Estimated by a model fitted to DFT

Calculations on a complex of a N interstitial and a Ni_i interstitial in monoclinic HfO2 with ML-HSE06 yield a binding energy when E_F lies at the host's own trapped hole's level of -1.84 eV.